A fitted model's guesses for real and hypothetical materials (not first-principles results)

According to ML-r2SCAN+rVV10, HfIrAl (Pnma) has a formation energy of -1.00 eV/atom.